Compound; Method; Remark; Young's modulus [GPa]
amorphous zirconium-tantalum-titanium-silicon (63 at.% Zr, 18 at.% Ta, 8 at.% Ti and 11 at.% Si); ML-r2SCAN; "a learned potential made the glass; the modulus is about 15% above a fully relaxed glass's"; 91
amorphous Al-doped PbO (17 cation % Al); ML-r²SCAN+rVV10; a learned potential made the glass; 34.6
amorphous C56H41S3 at 1.944 g/cm³; ML-r²SCAN+rVV10; a learned potential made the glass; 135
amorphous nitrogen-sulfur-hydrogen (33 at.% N, 36 at.% S and 31 at.% H, mass density 2.495 g cm⁻³); ML-r²SCAN+rVV10; a learned potential made the glass; 94
amorphous Ta-doped HfO2 (15 cation % Ta); ML-r²SCAN+rVV10; a learned potential made the glass; 144
amorphous Hf/Zn-doped SiO2 (12 cation % Hf and 6 cation % Zn); ML-r²SCAN+rVV10; a learned potential made the glass; 68
amorphous Zn38Sn34In28 oxide; ML-r²SCAN+rVV10; a learned potential made the glass; 112
amorphous silicon-boron-nitrogen-oxygen (25 at.% Si, 41 at.% B, 27 at.% N and 7 at.% O, mass density 2.773 g cm⁻³); ML-r²SCAN+rVV10; a learned potential made the glass; 245
amorphous Zn30.2Y10.4Ti6.6O40.7N12.2; ML-r²SCAN+rVV10; a learned potential made the glass; 102
amorphous SiC0.167N0.5 (mass density 2.894 g cm⁻³); ML-r²SCAN+rVV10; a learned potential made the glass; 217
amorphous nickel-tungsten-tantalum (62 at.% Ni, 29 at.% W and 9 at.% Ta); ML-r2SCAN; "a learned potential made the glass; the modulus is about 15% above a fully relaxed glass's"; 171
amorphous copper-zinc-nitrogen (67 at.% Cu, 21 at.% Zn and 12 at.% N); ML-r2SCAN; "a learned potential made the glass; the modulus is about 15% above a fully relaxed glass's"; 79